Surrogate-model predictions

According to ML-predicted HSE, the (Cuᵢ–P_O) defect complex in quartz (silica) (P3₂21) has an E_bind for (P_O–Cuᵢ)²⁺ from P_O⁺ + Cuᵢ⁺ (energy cost of separating the pair) of -0.33 eV.

At the ML-predicted HSE level, the (Cuᵢ–Ca_La) defect complex in rhombohedral lanthanum aluminate (R3̄c) shows an E_bind for (Ca_La–Cuᵢ)²⁻ from Ca_La⁻ + Cuᵢ⁻ (energy cost of separating the pair) of 0.14 eV.